Machine-learning estimates, not calculations

θ-alumina, C_Al–Si_Al center by estimated DFT-HSE06 (remark: shallow levels aren't counted) -> transition level above valence band (+2/+1) 4.15 eV
HfO2 (Pca21), C on O's site next to Na on Hf's site by ML-estimated DFT-HSE06 (remark: shallow levels aren't counted) -> transition level above valence band (-3/-5) 4.07 eV
cuprous oxide (Cu₂O) (Pn3̄m, No. 224), Ge_Cu–Ti_Cu center by ML-predicted DFT-HSE06 (remark: shallow levels aren't counted) -> transition level above valence band (+2/+1) 0.99 eV
gallium nitride (GaN), La_Ga–Ta_Ga center by ML-estimated DFT-HSE06 (remark: shallow levels aren't counted) -> transition level above valence band (+1/0) 2.97 eV
β-gallium oxide, Y_Ga–Nᵢ center by ML-predicted DFT-HSE06 (remark: shallow levels aren't counted) -> transition level above valence band (+2/+1) 1.25 eV
gallium arsenide (GaAs), Kᵢ–Liᵢ center by estimated DFT-HSE06 (remark: shallow levels aren't counted) -> transition level above valence band (+2/0) 1.26 eV
aluminum nitride (AlN), Sn_Al–Y_Al center by estimated DFT-HSE06 (remark: shallow levels aren't counted) -> transition level above valence band (+1/-1) 4.37 eV
zircon-type ZrSiO₄, Ag_Zr–In_Zr center by ML-DFT-HSE06 (remark: shallow levels aren't counted) -> transition level above valence band (0/-1) 0.66 eV
alpha-quartz silica, C_O–Na_Si center by surrogate DFT-HSE06 (remark: shallow levels aren't counted) -> transition level above valence band (-3/-5) 7.26 eV
C-type yttrium oxide, C_Y–Ti_Y center by ML-predicted DFT-HSE06 (remark: shallow levels aren't counted) -> transition level above valence band (+4/+3) 0.16 eV
ordered Hf₀.₅Zr₀.₅O₂ (Pc, No. 7), Sb_Zr–Sc_Zr center, an ordered alloy by estimated DFT-HSE06 (remark: shallow levels aren't counted) -> transition level above valence band (0/-2) 4.06 eV
4H-SiC (P63mc), interstitial H next to interstitial vanadium (V, which isn't a vacancy) by ML-predicted DFT-HSE06 (remark: shallow levels aren't counted) -> transition level above valence band (+1/0) 2.09 eV
silicon (Si), Mo_Si–Niᵢ center by estimated DFT-HSE06 (remark: shallow levels aren't counted) -> transition level above valence band (+2/+1) 0.42 eV
IGZO (InGaZnO₄) (P2/m, No. 10), Mn_Ga–Re_Zn center, an ordered alloy by ML-estimated DFT-HSE06 (remark: shallow levels aren't counted) -> transition level above valence band (+5/+4) 0.29 eV
h-boron nitride, Coᵢ–Coᵢ center by estimated DFT-HSE06 (remark: shallow levels aren't counted) -> transition level above valence band (+4/+2) 0.55 eV
bixbyite indium oxide, Al_In–S_O center by surrogate DFT-HSE06 (remark: shallow levels aren't counted) -> transition level above valence band (+2/0) 1.75 eV
germanium (Ge), Cd_Ge–Ga_Ge center by ML-estimated DFT-HSE06 (remark: shallow levels aren't counted) -> transition level above valence band (-2/-3) 0.56 eV
indium phosphide (InP), Ag_In–Liᵢ center by ML-DFT-HSE06 (remark: shallow levels aren't counted) -> transition level above valence band (0/-1) 0.2 eV
hafnon (hafnium silicate), B_Si–Beᵢ center by ML-estimated DFT-HSE06 (remark: shallow levels aren't counted) -> transition level above valence band (-1/-3) 7.24 eV
C (Fd-3m), Be on C's site next to interstitial Fe by ML-predicted DFT-HSE06 (remark: shallow levels aren't counted) -> transition level above valence band (0/-1) 2.88 eV
baddeleyite (zirconia), In_Zr–Lu_Zr center by estimated DFT-HSE06 (remark: shallow levels aren't counted) -> transition level above valence band (0/-2) 1.17 eV
zinc-blende GaP (F-43m), Se on P's site next to interstitial C by estimated DFT-HSE06 (remark: shallow levels aren't counted) -> transition level above valence band (+1/0) 0.98 eV
ZnTe (F-43m), Zr on Zn's site next to interstitial Cu by ML-DFT-HSE06 (remark: shallow levels aren't counted) -> transition level above valence band (+3/+1) 0.86 eV
β-silicon nitride, S_N–Zn_Si center by estimated DFT-HSE06 (remark: shallow levels aren't counted) -> transition level above valence band (+1/0) 0.48 eV